Machine-learning estimates, not calculations

Q: What does estimated HSE06 give for a defect pair of a missing N atom and a Mo atom occupying an Al lattice site (v_N–Mo_Al) in w-AlN?
A: The complex binding energy (energy cost of separating the pair) for EF at the VBM is -2.78 eV.

Q: What does estimated HSE06 give for a complex of a boron-on-zinc substitution and a barium-on-zinc substitution in zincblende zinc selenide?
A: The complex binding energy (energy cost of separating the pair) for (B_Zn–Ba_Zn)[1-] formed from B_Zn[1-] + Ba_Zn[0] is 0.47 eV.

Task: estimate the surrogate HSE06 result for migration of the Ca interstitial in bulk 2H-WS2 (No. 194) (q = +2).
Answer: migration barrier 1.4 eV

Task: estimate the ML-estimated HSE06 result for a defect pair of a La atom occupying an In lattice site and an Ag atom occupying a Zn lattice site (La_In–Ag_Zn) in monoclinic InGaZnO4 (No. 10) (ordered arrangement of the alloy atoms).
Answer: complex binding energy (energy cost of separating the pair) for neutral defects 0.09 eV

Q: What does ML-estimated r2SCAN give for As migration by the vacancy mechanism in In2O3 (Ia-3) (bixbyite, on O's site, paired with a vacancy of O, charge +1)?
A: The migration barrier is 2.27 eV.

Task: estimate the ML-estimated HSE06 result for Cl on O's site next to Nb on Al's site in theta-Al2O3 (C2/m).
Answer: complex binding energy (energy cost of separating the pair) for (Cl_O–Nb_Al)[3+] formed from Cl_O[1+] + Nb_Al[2+] -1 eV

Task: estimate the ML-estimated HSE06 result for Na on Hf's site next to Ta on Hf's site in HfO2 (Pca21).
Answer: complex binding energy (energy cost of separating the pair) for (Na_Hf–Ta_Hf)[2+] formed from Na_Hf[1+] + Ta_Hf[1+] 0.16 eV

Task: estimate the ML-HSE06 result for a defect pair of a W atom occupying a Ga lattice site and antisite Ga on the Sb sublattice (W_Ga–Ga_Sb) in zincblende GaSb (remark: shallow levels aren't counted).
Answer: (0/1-) level relative to the valence band maximum 0.12 eV

Q: What does ML-estimated r2SCAN give for Y migration by the vacancy mechanism in TiO2 (P42/mnm) (rutile, on Ti's site, paired with a vacancy of Ti, charge -5)?
A: The migration barrier is 2.01 eV.

Q: What does surrogate HSE06 give for a defect pair of a Na atom occupying a Si lattice site and a Hf atom occupying a Zr lattice site (Na_Si–Hf_Zr) in tetragonal ZrSiO4 (No. 141)?
A: The complex binding energy (energy cost of separating the pair) for (Hf_Zr–Na_Si)[0] formed from Hf_Zr[0] + Na_Si[0] is 0.37 eV.

Q: What does estimated HSE06 give for a vacancy of Hf next to interstitial Cr in HfZrO4 (Pc) (an ordered alloy) (remark: shallow levels aren't counted)?
A: The (2+/0) level relative to the valence band maximum is 1.69 eV.

Q: What does ML-predicted HSE06 give for Ag on Si's site next to As on Si's site in diamond cubic Si (Fd-3m) (remark: shallow levels aren't counted)?
A: The (0/1-) level's depth below the conduction band minimum is 0.31 eV.

Q: What does estimated HSE06 give for a defect pair of a F atom occupying an As lattice site and a F atom occupying an As lattice site (F_As–F_As) in cubic BAs?
A: The complex binding energy (energy cost of separating the pair) for (F_As–F_As)[2+] formed from F_As[1+] + F_As[1+] is 1.22 eV.

Q: What does estimated HSE06 give for a defect pair of a Lu atom occupying a Si lattice site and a Cd atom occupying a Si lattice site (Lu_Si–Cd_Si) in hafnon (HfSiO4)?
A: The complex binding energy (energy cost of separating the pair) for (Cd_Si–Lu_Si)[3-] formed from Cd_Si[2-] + Lu_Si[1-] is -0.65 eV.

Q: What does ML-estimated HSE06 give for Al on Zr's site next to interstitial O in monoclinic ZrO2 (P21/c) (remark: shallow levels aren't counted)?
A: The (2+/1+) level's depth below the conduction band minimum is 4.63 eV.

Task: estimate the surrogate HSE06 result for Au on Si's site next to interstitial F in 4H-SiC (P63mc).
Answer: complex binding energy (energy cost of separating the pair) for neutral defects 2.46 eV

Q: What does estimated HSE06 give for a defect pair of a La atom occupying a W lattice site and a C atom occupying a Se lattice site (La_W–C_Se) in 2H-WSe2 (No. 194)?
A: The complex binding energy (energy cost of separating the pair) for (C_Se–La_W)[1+] formed from C_Se[0] + La_W[1+] is 1.27 eV.

Q: What does ML-predicted HSE06 give for a defect pair of a Si atom occupying a Zn lattice site and a Cd atom occupying a Zn lattice site (Si_Zn–Cd_Zn) in wurtzite ZnO (No. 186)?
A: The complex binding energy (energy cost of separating the pair) for neutral defects is 0.16 eV.

Q: What does estimated HSE06 give for a defect pair of a Sn atom occupying a La lattice site and an Ag atom occupying a La lattice site (Sn_La–Ag_La) in A-La2O3?
A: The complex binding energy (energy cost of separating the pair) for (Ag_La–Sn_La)[1-] formed from Ag_La[2-] + Sn_La[1+] is 0.53 eV.

Task: estimate the surrogate HSE06 result for Re on In's site next to Sb on In's site in CuAu-I ordered InGaAs2 (P-4m2) (an ordered alloy).
Answer: complex binding energy (energy cost of separating the pair) for (Re_In–Sb_In)[1+] formed from Re_In[0] + Sb_In[2+] + e⁻ 0.07 eV

Q: What does ML-estimated HSE06 give for interstitial Cl next to interstitial Cr in Cu2O (Pn-3m)?
A: The complex binding energy (energy cost of separating the pair) for (Cl_i–Cr_i)[1+] formed from Cl_i[0] + Cr_i[1+] is 1.24 eV.

Q: What does ML-predicted HSE06 give for a defect pair of Be in an interstitial position and an O atom occupying a N lattice site (Be_i–O_N) in h-BN (No. 194)?
A: The complex binding energy (energy cost of separating the pair) for (O_N–Be_i)[1-] formed from O_N[1-] + Be_i[0] is 1.19 eV.

Q: What does ML-estimated HSE06 give for a defect pair of a N atom occupying an O lattice site and an Ag atom occupying a Sn lattice site (N_O–Ag_Sn) in rutile SnO2 (No. 136) (remark: shallow levels aren't counted)?
A: The (0/1-) level relative to the valence band maximum is 1.91 eV.

Task: estimate the ML-predicted HSE06 result for a defect pair of O in an interstitial position and Li in an interstitial position (O_i–Li_i) in diamond-cubic Ge.
Answer: complex binding energy (energy cost of separating the pair) for neutral defects 0.38 eV